Machine-learning estimates, not calculations

ZrSi(010) [Cmcm] deposited on GaN(11-20) [P6_3mc] by ML-estimated r²SCAN+rVV10 (remark: this method failed a lab check: work of separation) => work of separation 2.47 J/m²
SrGa4(103) [I4/mmm] deposited on ZrB2(11-20) [P6/mmm] by ML-estimated r²SCAN+rVV10 => work of separation 2.46 J/m²
GaS(0001) [P6_3/mmc] deposited on SrF2(111) [Fm-3m] by ML-estimated r²SCAN+rVV10 => work of separation 0.23 J/m²
MoB2(01-12) [R-3m] deposited on WC(10-11) [P-6m2] by ML-estimated r²SCAN+rVV10 => work of separation 3.81 J/m²
Fm-3m Ag(100) on R32 Ni3Se2(10-11) by ML-estimated r²SCAN+rVV10 => work of separation 1.37 J/m²
Co2MnGe(110) [Fm-3m] deposited on ZnIn2Se4(100) [I-4] by ML-estimated r²SCAN+rVV10 (remark: this method failed a lab check: work of separation) => work of separation 1.45 J/m²
TmAu(100) [Pm-3m] deposited on NaHoS2(10-14) [R-3m] by ML-estimated r²SCAN+rVV10 (remark: this method failed a lab check: work of separation) => work of separation 1.63 J/m²
Pd20Te7(01-12) [R-3] deposited on YP(100) [Fm-3m] by ML-estimated r²SCAN+rVV10 => work of separation 1.73 J/m²
Pt(111)/TiAl-ended Ti3AlN(001) interface by ML-estimated r²SCAN+rVV10 (remark: this method has passed no lab check, and failed one on pairs that react) => work of separation 4.99 J/m²
TiSe2(0001) [P-3m1] deposited on SrMg2N2(0001) [P-3m1] by ML-estimated r²SCAN+rVV10 (remark: this method failed a lab check: work of separation) => work of separation 0.89 J/m²
Ir(110) [Fm-3m] deposited on InSbS3(001) [Pnma] by ML-estimated r²SCAN+rVV10 (remark: this method failed a lab check: work of separation) => work of separation 2.32 J/m²
P6/mmm TaB2(0001) on I4/mcm CuAl2(211) by ML-estimated r²SCAN+rVV10 => work of separation 4.15 J/m²
Nb3Sn(110) [Pm-3n] deposited on Cr3Si(100) [Pm-3n] by ML-estimated r²SCAN+rVV10 => work of separation 4.94 J/m²
Pt3Si(11-1) [C2/m] deposited on LaOF(001) [P4/nmm] by ML-estimated r²SCAN+rVV10 (remark: this method failed a lab check: work of separation) => work of separation 0.88 J/m²
Ba2ZnN2(101) [I4/mmm] deposited on CaMg2Bi2(0001) [P-3m1] by ML-estimated r²SCAN+rVV10 => work of separation 1.1 J/m²
HfB2(10-11) [P6/mmm] deposited on CoO(100) [Fm-3m] by ML-estimated r²SCAN+rVV10 (remark: this method failed a lab check: work of separation) => work of separation 1.84 J/m²
PtTe(0001) [R-3m] deposited on NiSi(011) [Pnma] by ML-estimated r²SCAN+rVV10 => work of separation 1.03 J/m²
NaHoS2(0001) [R-3m] deposited on Ge2As2Te5(0001) [P-3m1] by ML-estimated r²SCAN+rVV10 => work of separation 0.32 J/m²
ZrRh3(100) [Pm-3m] deposited on NbIr(100) [P4/mmm] by ML-estimated r²SCAN+rVV10 => work of separation 4.82 J/m²
Ga2O3(100) [C2/m] deposited on Ba2PbO4(001) [I4/mmm] by ML-estimated r²SCAN+rVV10 => work of separation 0.84 J/m²
In(101) on Ta2Si(112) (CuAl2 structure) by ML-estimated r²SCAN+rVV10 (remark: this method has passed no lab check, and failed one on pairs that react) => work of separation 2.27 J/m²
MgI2(0001) [P-3m1] deposited on CrGeTe3(0001) [R-3] by ML-estimated r²SCAN+rVV10 => work of separation 0.23 J/m²
Ni2Ge(100) [Pnma] deposited on TaVO5(100) [Pnma] by ML-estimated r²SCAN+rVV10 (remark: this method failed a lab check: work of separation) => work of separation 0.7 J/m²
MoO2(101) [P4_2/mnm] deposited on Pd7Se2(100) [P2_1/c] by ML-estimated r²SCAN+rVV10 => work of separation 1.71 J/m²
IrGe4(0001) [P3_121] deposited on NbSe2(0001) [P6_3/mmc] by ML-estimated r²SCAN+rVV10 => work of separation 1.25 J/m²
Ni(111)/MoB2(10−14) interface by ML-estimated r²SCAN+rVV10 (remark: this method has passed no lab check, and failed one on pairs that react) => work of separation 3.92 J/m²
Fm-3m Rh(111) on Fm-3m Li2Te(110) by ML-estimated r²SCAN+rVV10 (remark: this method failed a lab check: work of separation) => work of separation 1.41 J/m²
Pb(100) [Fm-3m] deposited on CaTiO3(010) [Pnma] by ML-estimated r²SCAN+rVV10 (remark: this method failed a lab check: work of separation) => work of separation 0.54 J/m²
HfSi(110) [Pnma] deposited on CuCl(110) [F-43m] by ML-estimated r²SCAN+rVV10 (remark: this method failed a lab check: work of separation) => work of separation 1.92 J/m²
TmMg(110) [Pm-3m] deposited on ZrRh3(111) [Pm-3m] by ML-estimated r²SCAN+rVV10 => work of separation 3.63 J/m²
Fm-3m HoAs(100) on Pm-3m BaMoO3(100) by ML-estimated r²SCAN+rVV10 => work of separation 2.58 J/m²
Pm-3n V3Si(110) on P-3m1 ZrSe2(0001) by ML-estimated r²SCAN+rVV10 (remark: this method failed a lab check: work of separation) => work of separation 2.31 J/m²